Ge7MoO32V8 in Fmm2, No. 42 / ML-r2SCAN+U / D_calc: 5.5 g/cc
Ag4CdPm in F-43m, No. 216 / ML-DFT (r2SCAN) / Young's modulus (Y): 88 GPa
HfO18P8 in P21/c, No. 14 / ML-hybrid DFT (HSE06) / predicted smallest direct gap including spin–orbit coupling (SOC): 5.7 eV
Br6CdFeLi in Cm, No. 8 / ML-r2SCAN+rVV10 / predicted direct band gap: 1.5 eV
Fe2Mn3V in I41md, No. 109 / ML-DFT (r2SCAN) / asymptotic Curie temperature: -1525 K
CsGe3NaS12Ti in P-1, No. 2 / ML-r2SCAN+rVV10 / electron effective mass m_e* along the c direction: 6 m₀
Cu3Te4W in P-43m, No. 215 / ML-r2SCAN+rVV10 / DOS at the Fermi level: 0.55 per eV per atom
KSeTe2Y4 in P2/m, No. 10 / ML-r2SCAN+rVV10 / single-crystal elastic constant C13: 38 GPa
Ba2CrO5 in C2/m, No. 12 / ML-DFT (r2SCAN) / predicted direct band gap: 1.1 eV
CuIrRu3Zr4 in R-3m, No. 166 / ML-DFT (r2SCAN) / spin polarisation P(E_F): 13 %
AlMn4Ta in C2/m, No. 12 / ML-DFT (r2SCAN) / DOS at the Fermi level: 0.56 per eV per atom
GeN2O6 in P213, No. 198 / ML-r2SCAN+rVV10 / D_calc: 2.8 g/cc
Pt2SbTe3 in P-3m1, No. 164 / ML-r2SCAN+rVV10 / imaginary dielectric function ε_2 (interband only) at 0.75 eV: 52
Au2GeLa in P63/mmc, No. 194 / ML-DFT (r2SCAN) / resistivity–mean free path product along the worst axis: 24 ×10⁻¹⁶ Ω m²
B2Pd2Pr in P-3, No. 147 / ML-DFT (r2SCAN) / imaginary dielectric function ε_2(633 nm): 15
Mg14Zn5As7Rh16 in R-3m / ML-DFT (r2SCAN) / single-crystal elastic constant C11: 212 GPa